## P42/mnm IrO2(100) on Fm-3m TiC(100)
ML-r2SCAN+rVV10 results
ΔΦ (IrO2 relative to TiC): 1.6 eV

## Pt(100)/Pd4Se(001), lattice match 2
ML-r2SCAN+rVV10 results
ΔΦ (Pt relative to Pd4Se): 1.1 eV